Machine-learning estimates, not calculations

We ran estimated HSE06 on Zr substituting for B directly beside one C atom in place of a host N atom in bulk hexagonal BN (remark: shallow levels aren't counted) and found that its transition level for +1/0 relative to the VBM is 0.8 eV.

We ran surrogate HSE06 on Al on the Si sublattice as a nearest neighbour of Al at a site normally held by Si in 3C-SiC (F-43m) (remark: shallow levels aren't counted) and found that its transition level above valence band (-1/-2) is 0.88 eV.

When P on the O site paired with a Be interstitial in monoclinic ZrO2 (P21/c) is calculated with estimated HSE06 (remark: shallow levels aren't counted), the ε(+5/+1) above the valence band maximum is 2.06 eV.

We ran ML-HSE06 on a S_O substitution paired with a Ti_Al substitution in corundum (Al2O3) (remark: shallow levels aren't counted) and found that its transition level above valence band (+1/0) is 4.16 eV.

We ran estimated HSE06 on a complex of Hf substituting for Ge and an interstitial Cl atom at nearest-neighbour separation in hexagonal GeO2 (remark: shallow levels aren't counted) and found that its thermodynamic charge transition level (0/-1) from the valence band is 3.5 eV.

We ran ML-estimated HSE06 on the Bi_Ge-O_Ge complex in diamond-cubic Ge (Fd-3m) (remark: shallow levels aren't counted) and found that its ε(+1/0) referenced to the valence band edge is 0.49 eV.

When the Zn vacancy adjacent to one O atom in place of a host S atom in zinc-blende ZnS (F-43m) is calculated with surrogate HSE06 (remark: shallow levels aren't counted), the location of ε(+2/+1) above the valence band edge is 0.07 eV.

We ran ML-estimated HSE on the potassium interstitial adjacent to the vanadium interstitial in carbon (C) (No. 227) (remark: shallow levels aren't counted) and found that its transition level ε(+3/+2) measured from the VBM is 1.06 eV.

When one O atom in an interstitial position adjacent to the Mn interstitial in diamond cubic Si (Fd-3m) is calculated with ML-estimated HSE06 (remark: shallow levels aren't counted), the transition level above valence band (+2/+1) is 0.2 eV.

When In on Al's site next to Sn on Al's site in wurtzite AlN is calculated with ML-estimated HSE06 (remark: shallow levels aren't counted), the transition level above valence band (+1/-1) is 4.44 eV.

We ran ML-predicted HSE06 on Ta on Hf's site next to interstitial Mn in baddeleyite-type HfO2 (remark: shallow levels aren't counted) and found that its E(+2/+1) − E_VBM is 3.18 eV.

We ran ML-estimated HSE06 on the nearest-neighbour pair of Sc substituting for Hf and S on the O sublattice in hafnon (HfSiO4) (remark: shallow levels aren't counted) and found that its (+4/+3) level measured from the valence band maximum is 0 eV.

We ran ML-predicted HSE06 on Ge on Si's site next to K on Si's site in quartz (SiO2) (P3221) (remark: shallow levels aren't counted) and found that its position of the -1/-2 level above the VBM is 3.39 eV.

When a complex of a Li_Ga substitution and Re at a Ga site in wurtzite GaN is calculated with ML-HSE06 (remark: shallow levels aren't counted), the ε(+2/+1) − E_V is 0.37 eV.

When the C_F-O_F complex in fluorite CaF2 is calculated with surrogate HSE06 (remark: shallow levels aren't counted), the +1/0 level, VBM-referenced is 5.05 eV.

When a vacancy on the Mg sublattice and Sn substituting for Mg on neighbouring sites in rock-salt MgO is calculated with estimated HSE06 (remark: shallow levels aren't counted), the E(+2/+1) − E_VBM is 0.05 eV.